Estimates for ideal, clean interfaces

KLuS2(10-11) (R-3m) with a NbN(10-10) (P-6m2) overlayer
functional: estimated r²SCAN+rVV10
remark: this method failed a lab check: work of separation
ideal work of separation: 0.41 J/m²